Predictions of a model fitted to DFT for possibly hypothetical materials (not calculations).

ML-HSE06 + spin-orbit coupling gives the junction between CdSeTe (25% Te) and Hg₀.₃₁₂₅Mg₀.₆₈₇₅Se₀.₁₈₇₅Te₀.₈₁₂₅ on a (110) Zn₀.₃₁₂₅Mg₀.₆₈₇₅Te substrate (remark: this method failed a lab check) a VBM of CdSe₀.₇₅Te₀.₂₅ relative to Hg₀.₃₁₂₅Mg₀.₆₈₇₅Se₀.₁₈₇₅Te₀.₈₁₂₅ of -0.08 eV.

ML-HSE06 + spin-orbit coupling gives the junction between AlAsSb (31.25% Sb) and In₀.₀₆₂₅Al₀.₀₆₂₅Ga₀.₈₇₅As on a (110) GaAs substrate (remark: this method failed a lab check) a VBM of AlAs₀.₆₈₇₅Sb₀.₃₁₂₅ relative to In₀.₀₆₂₅Al₀.₀₆₂₅Ga₀.₈₇₅As of 0.06 eV.